These calculated values have been blurred a little, so none is exact

Compound & Case & Functional & Migration barrier (along [0 0 1]) [eV] \\
\hline
quartz-type GeO2 & +2 state of Pt(i) & approximate HSE06 & 0.65 \\